These calculated values have been blurred a little, so none is exact

rhombohedral TaLiO₃ in R3c, #161, He diffusing interstitially, q=0 by approximate r²SCAN -> migration barrier (in all three dimensions) 0.97 eV
hcp Ti in P6₃/mmc, #194, vacancy-assisted diffusion of substitutional Re on Ti sites by approximate r²SCAN -> migration barrier (within the (0 0 1) plane) 0.85 eV